ML estimates (not calculations).

Task: estimate the ML-HSE06 result for Ca₃ZnMnO₆ (space group R3̄c, rhombohedral).
Answer: electronic permittivity 4.21

Task: estimate the ML-r2SCAN result for ordered Cs₀.₅Rb₀.₅NaSe₀.₇₅S₀.₂₅ (space group Cm, monoclinic).
Answer: electronic permittivity by r2SCAN 3.55

Task: estimate the ML-r2SCAN result for potassium metaplumbate (space group Cmc2₁, orthorhombic).
Answer: electronic permittivity 3.44

Q: What does ML-r2SCAN give for ordered ZnHf₀.₅Ti₀.₅N₂ (space group Cc, monoclinic)?
A: The electronic permittivity is 7.46.

Q: What does ML-r2SCAN give for CdIn8Ag2GeTeS9 (space group Pmn21)?
A: The electronic permittivity by r2SCAN is 7.90.

Task: estimate the ML-HSE06 result for Ba₃La₂Cr₂Ti₃O₁₅ (space group Cmmm, orthorhombic).
Answer: electronic permittivity 5.27

Task: estimate the ML-r2SCAN result for H₁₆C₅S₂O₁₄ (space group Immm, orthorhombic).
Answer: electronic permittivity 2.32

Task: estimate the ML-HSE06 result for Cs3BrCl2 (space group P-3m1).
Answer: electronic permittivity 2.42

Task: estimate the ML-HSE06 result for YSc(PO₄)₂ (space group I4̄m2, tetragonal).
Answer: electronic permittivity 3.18

Task: estimate the ML-r2SCAN result for MgCd3Hg2Se6 (space group P-6c2).
Answer: electronic permittivity by r2SCAN 7.68

Q: What does ML-HSE06 give for KMnPaO₅ (space group C2/c, monoclinic)?
A: The electronic permittivity is 4.10.

Task: estimate the ML-r2SCAN result for TlCd₃BS₃O₁₄ (space group Cm, monoclinic).
Answer: electronic permittivity by r2SCAN 2.93

Task: estimate the ML-HSE06 result for molybdenum(III) fluoride (space group P4/nmm, tetragonal).
Answer: electronic permittivity 2.41

Q: What does ML-r2SCAN+U and HSE06 give for MgPbCoF₆ (space group P3̄1c, trigonal)?
A: The electronic permittivity is 2.42.

Task: estimate the ML-HSE06 result for Sr₃Al₆In₂Ag₃Sb₁₁ (space group P1, triclinic).
Answer: electronic permittivity 12.4

Q: What does ML-r2SCAN give for NaCrO2 (space group C2/m)?
A: The electronic permittivity is 4.08.

Task: estimate the ML-PBE0 result for CaZnO2 (space group P3121).
Answer: electronic permittivity 3.26

Task: estimate the ML-HSE06 result for BaCu₃O₄ (space group Pm3̄n, cubic).
Answer: electronic permittivity 5.87

Task: estimate the ML-r2SCAN and r2SCAN+rVV10 result for PH4Be2(BO3)F2 (space group R3).
Answer: electronic permittivity 2.20

Task: estimate the ML-r2SCAN and r2SCAN+rVV10 result for PrPdSb (space group F4̄3m, cubic).
Answer: electronic permittivity 16.8

Task: estimate the ML-r2SCAN result for Bi₄As₄O₁₁S (space group Pc, monoclinic).
Answer: electronic permittivity 5.35

Q: What does ML-HSE06 give for Na3MoO3F3 (space group R3)?
A: The electronic permittivity is 2.39.

Q: What does ML-r2SCAN give for RbSr₂NF₂ (space group P3̄m1, trigonal)?
A: The electronic permittivity by r2SCAN is 3.50.

Task: estimate the ML-r2SCAN+U+rVV10 and HSE06 result for potassium hexachloromolybdate(IV) (space group C2/m, monoclinic).
Answer: electronic permittivity 3.20